Machine-learning estimates, not calculations

R-3c GaF3(0001) on P4/nmm LaCuOSe(101) / estimated r2SCAN+rVV10 / work of separation 1.33 J m-2
Fm-3m Rb2SnCl6(111) on P-3m1 CaI2(0001) / estimated r2SCAN+rVV10 / work of separation 0.18 J m-2
cubic PrH2 (110) grown on orthorhombic CaSnO3 (001) / estimated r2SCAN+rVV10 (remark: this method failed a lab check: work of separation) / work of separation 2.32 J m-2
cubic FeRh (100) grown on hexagonal Ti2InN (0001) / estimated r2SCAN+rVV10 / work of separation 4.3 J m-2